{"compound": "W3Tl2Te7Br6 (10-10) surface", "space_group": "P31m, no. 157", "method": "ML-r2SCAN+rVV10", "γ_surf [J m⁻²]": 0.2}
{"compound": "CoBe3Se4 (100) surface", "space_group": "P-43m, no. 215", "method": "ML-r2SCAN", "γ_surf [J m⁻²]": 0.8}
{"compound": "Bi5Lu6S (10-1) surface", "space_group": "C2/m, no. 12", "method": "ML-r2SCAN+rVV10", "γ_surf [J m⁻²]": 0.7}
{"compound": "Ba4Pt", "space_group": "Cmce", "system": "(010) surface", "method": "ML-r2SCAN+rVV10", "γ_surf [J m⁻²]": 0.3}